Estimated by a model fitted to DFT

Compound; Theory; Remark; Ideal work of separation (W_sep) [J/m^2]
P63/mmc V2AlC(0001) deposited on P42/mnm FeGa3(111); ML-estimated r2SCAN+rVV10; this method failed a lab check: work of separation; 3.93
Im-3m Ta(111) deposited on P3121 BeF2(10-11); ML-estimated r2SCAN+rVV10; this method failed a lab check: work of separation; 1.21
I4/mcm TiSb2(112) deposited on Fm-3m BaO(100); ML-estimated r2SCAN+rVV10; this method failed a lab check: work of separation; 0.94
Pnma ZrGe(001) deposited on Pnma Pt3Ge2(100); ML-estimated r2SCAN+rVV10; -; 3.16
P63/mmc Tb(0001) deposited on Pm-3m Sc3InN(111); ML-estimated r2SCAN+rVV10; -; 2.58
Fd-3m ZrMo2(100) deposited on P213 RhSi(100); ML-estimated r2SCAN+rVV10; -; 3.9
P-6m2 NbN(10-11) deposited on P42/mnm SnO2(100); ML-estimated r2SCAN+rVV10; this method failed a lab check: work of separation; 3.81
Pbam Ru5Si3(010) deposited on Fm-3m RbI(100); ML-estimated r2SCAN+rVV10; this method failed a lab check: work of separation; 0.74